Surrogate-model predictions

1. C2/m TaTe2(20-1) on Cmcm ScSi(010): estimated r2SCAN+rVV10 work of separation W_sep 1.2 J m-2